Estimated by a model fitted to DFT

Formula & Theory & Remark & W_sep [J m⁻²] \\
\hline
TaSi2 (11−21)/Na (110) interface & surrogate r2SCAN+rVV10 & this method has passed no lab check, and failed one on pairs that react & 1.29 \\
CsHgF3 (100) (Pm-3m)/SnO2 (100) (P42/mnm) & surrogate r2SCAN+rVV10 & - & 1.18 \\
Mo2N (101)/Co (0001) interface & surrogate r2SCAN+rVV10 & this method has passed no lab check, and failed one on pairs that react & 3.63 \\
Al(111) on WO3(001) (monoclinic tungsten trioxide structure) & surrogate r2SCAN+rVV10 & this method failed a lab check: a work of adhesion's change between two substrates & 1.42 \\